Crystal & Method & Remark & Static dielectric constant \\
\hline
magnesium niobium oxide glass (Nb/(Mg+Nb) = 0.19) & ML-r2SCAN meta-GGA & a learned potential made the glass & 13.8 \\